Estimated by a model fitted to DFT

monoclinic HfO2, complex of Re at a site normally held by Hf and N on the O sublattice at nearest-neighbour separation | ML-estimated HSE06 (remark: shallow levels aren't counted) | 0/-1 level, VBM-referenced: 4.22 eV